Estimates, from a fitted model

Eu4P2Ru4O19 (RT): ML-estimated enthalpy of formation = -2.27 eV/atom
V5SiO2 (space group I4/mcm, #140) (RT): ML-estimated volume per atom = 11.67 Å³/atom